Estimates for ideal, clean interfaces

* film of hexagonal Ta₂AlC(0001) on hexagonal MoS₂(0001): estimated r2SCAN+rVV10 (remark: this method failed a lab check: work of separation) work of separation 2.35 J/m²
* film of cubic InSb(111)A on orthorhombic InS(010): estimated r2SCAN+rVV10 work of separation 1 J/m²
* Pm-3m LuMg(110) on Fm-3m YH2(111): estimated r2SCAN+rVV10 work of separation 1.59 J/m²
* Ta-terminated Ta₂B(001) with a Zn(0001) overlayer: estimated r2SCAN+rVV10 (remark: this method has passed no lab check, and failed one on pairs that react) work of separation 3.12 J/m²
* film of D019 Ti₃Al(0001) on hexagonal AgCoO₂(0001): estimated r2SCAN+rVV10 (remark: this method failed a lab check: work of separation) work of separation 2.84 J/m²
* film of hexagonal TiB₂(10-12) on bcc Cs(100): estimated r2SCAN+rVV10 work of separation 1.21 J/m²
* film of orthorhombic Mo₂C(111) on cubic Nb₃Al₂C(100): estimated r2SCAN+rVV10 work of separation 5.06 J/m²
* film of hexagonal SrPd₅(0001) on chalcopyrite AgGaTe₂(110): estimated r2SCAN+rVV10 (remark: this method failed a lab check: work of separation) work of separation 1.98 J/m²
* film of tetragonal Ba₂HfS₄(110) on trigonal CaZn₂P₂(0001): estimated r2SCAN+rVV10 work of separation 0.46 J/m²
* AlF₃(01−12) with an Os(0001) overlayer: estimated r2SCAN+rVV10 (remark: this method failed a lab check: a work of adhesion's change between two substrates) work of separation 0.46 J/m²
* film of cubic LaPb₃(110) on hexagonal TiB₂(10-11): estimated r2SCAN+rVV10 work of separation 1.84 J/m²
* film of cubic TaC(100) on cubic C(111): estimated r2SCAN+rVV10 (remark: this method failed a lab check: work of separation) work of separation 3.95 J/m²
* P63/mmc BaNiO3(10-10) on R-3m NaRhO2(0001): estimated r2SCAN+rVV10 work of separation 1.55 J/m²
* Pm-3m SrTiO3(110) on P-4m2 HgCdTe2(112) [zincblende (110)]: estimated r2SCAN+rVV10 work of separation 0.35 J/m²
* film of tetragonal Mo₂N(001) on cubic CrN(100): estimated r2SCAN+rVV10 (remark: this method failed a lab check: work of separation) work of separation 4.18 J/m²
* P63/mmc Os(10-11) on P-62m CaAgAs(10-10): estimated r2SCAN+rVV10 (remark: this method failed a lab check: work of separation) work of separation 3.03 J/m²
* Pnma YF3(010) on P6222 CrSi2(10-10): estimated r2SCAN+rVV10 work of separation 0.88 J/m²
* film of tetragonal Mo₂N(001) on orthorhombic PtSi(100): estimated r2SCAN+rVV10 work of separation 3.15 J/m²
* film of CaCu5-type ThIr₅(10-10) on α-V₃S(110): estimated r2SCAN+rVV10 work of separation 4.31 J/m²
* film of β-Ta₂N(10-10) on monoclinic BiVO₄(010): estimated r2SCAN+rVV10 (remark: this method failed a lab check: work of separation) work of separation 2.9 J/m²
* film of monoclinic LaNbO₄(010) on tetragonal LuPO₄(110): estimated r2SCAN+rVV10 work of separation 1.05 J/m²
* film of orthorhombic Nb₂C(201) on bct In(101): estimated r2SCAN+rVV10 work of separation 2.75 J/m²
* Ga(010) on TaC(110) (rock salt structure): estimated r2SCAN+rVV10 (remark: this method has passed no lab check, and failed one on pairs that react) work of separation 3.02 J/m²
* P-6m2 TaN(11-20) on R32 Ni3S2(01-12): estimated r2SCAN+rVV10 work of separation 3.61 J/m²